None of the values below was calculated or measured; each is a machine-learned estimate of what the named method would yield. Some random noise has been added.

Here the binding energy of the added interstitial for B at an interstitial site attached to the vacancy-centred Sn3V cluster in germanium (remark: all defects neutral) is given by estimated HSE06 as about 4.87 eV.
The estimated r2SCAN interfacial segregation energy (energy at the preferred interface site, taking the semiconductor interior as zero) for a single S atom replacing Si at the SiGe(110) face beneath a layer of TaSi2 (CrSi2 type) (remark: an idealized interface) is -2.95 eV.
For substitutional Hf on the Ga site in the first coordination shell of Be substituting for In in In0.5Ga0.5As, with In and Ga in alternate (001) planes (the real alloy is mostly random), estimated HSE06 gives the neutral binding energy (referenced to the two isolated neutral defects, positive if pairing is favoured) as 0.7 eV.
The value we adopt for the estimated HSE06 complex binding energy (sum of the two neutral formation energies minus that of the neutral pair) of the nearest-neighbour configuration of substitutional Co on the Si site and Co on the Ge sublattice in SiGe is about 0.6 eV.
For a system consisting of the nearest-neighbour configuration of a single As atom replacing S and an added F atom on top of the layer in monolayer MoS2, the estimated HSE06 pairing energy (isolated neutral defects minus neutral pair, positive if bound) is 1.83 eV.
Q: What is the estimated HSE06 binding energy (neutral pair relative to its separate neutral parts, positive if bound) for the Sb_S substitutional defect paired with Te occupying one S site at nearest-neighbour distance in bulk 2H-WS2? A: -0.19 eV.
If you need the complex binding energy (sum of the two neutral formation energies minus that of the neutral pair) for an extra W atom between lattice sites and the Sb_Ga substitutional defect side by side in GaN, estimated HSE06 gives about 0.5 eV.
